Within ML-r²SCAN+rVV10 with HSE06 band edges, the rutile IrO₂ (110)/tetragonal Ba₂SnO₄ (001) interface (remark: this method failed a lab check) is found to have a barrier height ΦBn of 2.38 eV.

Within ML-r²SCAN+rVV10 with HSE06 band edges, the hexagonal NbN (101̄0)/cubic SrF₂ (111) interface (remark: this method failed a lab check) is found to have a barrier height ΦBn of 4.09 eV.